Crystal & Space group & Theory & Predicted bandgap [eV] \\
\hline
SrIrAl2 & R-3m & ML-r2SCAN & 0.00 \\